Estimates for ideal, clean interfaces

I4/mmm In(001) on I41md NbP(101) | estimated r²SCAN+rVV10 | work of separation W_sep 2 J/m2
orthorhombic YSi(001) grown on hexagonal Co(0001) | estimated r²SCAN+rVV10 | work of separation W_sep 2.8 J/m2
tetragonal HfSiS(001) grown on C49 ZrSi2(010) | estimated r²SCAN+rVV10 | work of separation W_sep 2.4 J/m2
triclinic CaGe2O5(100) grown on orthorhombic TlI(010) | estimated r²SCAN+rVV10 | work of separation W_sep 0.47 J/m2
B2 TiRe(100) grown on hexagonal AlB2(10-12) | estimated r²SCAN+rVV10 | work of separation W_sep 6.26 J/m2
tetragonal ZrSiSe(001) grown on rhombohedral InF3(10-14) | estimated r²SCAN+rVV10 (remark: this method failed a lab check: work of separation) | work of separation W_sep 0.59 J/m2
perovskite Ti3AlC(100) grown on trigonal Ge2As2Te5(0001) | estimated r²SCAN+rVV10 (remark: this method failed a lab check: work of separation) | work of separation W_sep 1.82 J/m2
fcc Pb(100) grown on hexagonal Pd2Si(11-21) | estimated r²SCAN+rVV10 | work of separation W_sep 1.61 J/m2
tetragonal SrGa4(101) grown on B2 HoRh(111) | estimated r²SCAN+rVV10 | work of separation W_sep 3.05 J/m2
cubic TiRu(111) grown on cubic LiBr(110) | estimated r²SCAN+rVV10 (remark: this method failed a lab check: work of separation) | work of separation W_sep 0.95 J/m2
cubic Ca(111) grown on tetragonal CaMoO4(101) | estimated r²SCAN+rVV10 (remark: this method failed a lab check: work of separation) | work of separation W_sep 1.4 J/m2
hexagonal C(0001) grown on tetragonal Y2BiO2(001) | estimated r²SCAN+rVV10 | work of separation W_sep 1.29 J/m2
β-WP2(021) grown on rock-salt NdTe(100) | estimated r²SCAN+rVV10 | work of separation W_sep 1.71 J/m2
cubic LaCd(100) grown on zinc-blende AlSb(100) | estimated r²SCAN+rVV10 (remark: this method failed a lab check: work of separation) | work of separation W_sep 2.14 J/m2
P21/m ZrS3(001) on Imma Zn2SnO4(010) [spinel (110)] | estimated r²SCAN+rVV10 | work of separation W_sep 0.4 J/m2
cubic LuMg(100) grown on triclinic HfZrO4(001) [baddeleyite (001)] | estimated r²SCAN+rVV10 (remark: this method failed a lab check: work of separation) | work of separation W_sep 3.52 J/m2